Surrogate-model predictions

4H-SiC, sulfur substituting for silicon neighboring the nitrogen interstitial by estimated HSE06 (remark: shallow levels aren't counted) => (+/0) defect level above the top of the valence band 2.36 eV
wurtzite GaN, gallium vacancy neighboring the beryllium interstitial by estimated HSE06 => binding energy (V_Ga[3-] + Be_i[2+] -> (V_Ga–Be_i)[-], positive means attraction) 5.42 eV
zinc blende AlAs, gallium substituting for aluminum neighboring silicon substituting for aluminum by ML-estimated HSE06 => binding energy (EF at the CBM, positive means attraction) 0.03 eV
α-CaF2, carbon substituting for calcium neighboring niobium substituting for calcium by ML-HSE06 => binding energy (C_Ca[2+] + Nb_Ca[+] -> (C_Ca–Nb_Ca)[3+], positive means attraction) 0.49 eV